Machine-learning estimates, not calculations

orthorhombic hafnium oxide (HfO$_2$) (#29), vacancy-lithium pair (v$_{Hf}$–Li$_{i}$) by ML-estimated HSE06 hybrid DFT (remark: shallow levels aren't counted) → (−1/−3) transition level above the valence band 1.71 eV
alpha-quartz SiO2 (P3221), Nb on Si's site next to interstitial H by ML-estimated HSE06 hybrid DFT (remark: shallow levels aren't counted) → (+2/+1) double donor level above the valence band 3.28 eV